ML-RPBE predicts that the (010) facet of Lu1 O6 Ta1 Ti1 in P21/c has a RPBE adsorption energy of H of 0.73 eV.

ML-r2SCAN predicts that TaO2F in P3121 has a bulk modulus of 129 GPa.